Approximate values from a learned model for real and hypothetical materials (not calculations).

Task: estimate the ML-r2SCAN meta-GGA result for ZnMgGeO4 [P4_122, No. 91].
Answer: C11 315 GPa

Q: What does ML-r2SCAN+U give for Al2NiBe2GeO8 [P2_1/c, No. 14]?
A: The C11 is 417 GPa.

Q: What does ML-r2SCAN+rVV10 give for AlBe2SbTe2 [Cc, No. 9]?
A: The C11 is 110 GPa.

Task: estimate the ML-r2SCAN+U result for AgTiTe2O8 [P-1, No. 2].
Answer: C11 158 GPa

Q: What does ML-r2SCAN meta-GGA give for Nd3B3Mo3AsO12 [Pc, No. 7]?
A: The C11 is 231 GPa.

Task: estimate the ML-r2SCAN meta-GGA result for ZnBa4 [Immm, No. 71].
Answer: C11 20 GPa

Task: estimate the ML-r2SCAN meta-GGA result for AlPt2Er3 [R3, No. 146].
Answer: C11 139 GPa

Q: What does ML-r2SCAN meta-GGA give for Ti3CaN4 [Pm-3m, No. 221]?
A: The C11 is 486 GPa.

Task: estimate the ML-r2SCAN meta-GGA result for VFe3B4Pt [P2/c, No. 13].
Answer: C11 378 GPa

Task: estimate the ML-r2SCAN+rVV10 result for Bi3Li2RbTe3S3 [C2/m, No. 12].
Answer: C11 55 GPa

Task: estimate the ML-r2SCAN meta-GGA result for Pt4RhCa [P-6m2, No. 187].
Answer: C11 284 GPa

Q: What does ML-r2SCAN meta-GGA give for CuPd5Al6 [Immm, No. 71]?
A: The C11 is 226 GPa.

Q: What does ML-r2SCAN meta-GGA give for AuPtTeO6 [C2/c, No. 15]?
A: The C11 is 257 GPa.

Task: estimate the ML-r2SCAN+rVV10 result for HgCsF3 [Pm-3m, No. 221].
Answer: C11 100 GPa

Q: What does ML-r2SCAN meta-GGA give for TaScSm2O7 [Imma, No. 74]?
A: The C11 is 320 GPa.

Q: What does ML-r2SCAN meta-GGA give for Sc2CoLa2 [Immm, No. 71]?
A: The C11 is 70 GPa.